Estimated by a model fitted to DFT

When W on Zr's site next to interstitial C in m-ZrO2 is calculated with ML-HSE06, the reaction energy gain for W_Zr(+1) + C_i(0) → W_Zr–C_i(+1) is 1.28 eV.

When Y on the Ga sublattice directly beside the In_Ga substitutional defect in wurtzite GaN (P63mc) is calculated with ML-HSE06, the fixed-charge binding energy for In_Ga(0) + Y_Ga(0) → In_Ga–Y_Ga(0) is -0.05 eV.

We ran ML-predicted HSE06 on the P_Si-Co_i complex in diamond cubic Si (Fd-3m) and found that its neutral-state association energy is 0.24 eV.

We ran ML-predicted HSE06 on a complex of a C atom occupying a N site and Ta on the B site in hexagonal BN and found that its neutral-state association energy is 2.75 eV.

We ran surrogate HSE06 on Li on Hf's site next to Li on Hf's site in monoclinic HfO2 and found that its energy lowering upon pairing, Li_Hf(-1) + Li_Hf(0) → Li_Hf–Li_Hf(-1) is 1.3 eV.

We ran ML-predicted HSE06 on substitutional Ta on the Al site as a nearest neighbour of the Li_i defect in sapphire (Al2O3) and found that its binding energy (positive if they attract) (Ta_Al(-1) + Li_i(+1) → Ta_Al–Li_i(0)) is 1.2 eV.

When a vacancy left by a missing Ti atom and substitutional Be on the Ti site on neighbouring sites in rutile TiO2 (P42/mnm) is calculated with estimated HSE06, the binding energy (positive if they attract) (Be_Ti(-2) + v_Ti(0) → Be_Ti–v_Ti(-2)) is 0.4 eV.

When a nearest-neighbor pair of Te on the As site and P on the As site in zinc-blende GaAs is calculated with ML-predicted HSE06, the association energy for P_As(0) + Te_As(+1) → P_As–Te_As(+1) is 0.01 eV.